Output of a DFT surrogate for real and hypothetical materials (not calculations):

ML-HSEsol gives the copper indium gallium sulfide Cu2InGaS4 [I-42m] a predicted Eg of 1.46 eV.
ML-HSE gives the magnesium manganese sulfide MgMn3S6 [R-3] a predicted Eg of 0.00 eV.
ML-HSE predicts that TlLuOS [P4/nmm] has a predicted Eg of 1.49 eV.
ML-HSE gives C13H17BrCl2Gd2OPtS [P-1] a predicted Eg of 4.04 eV.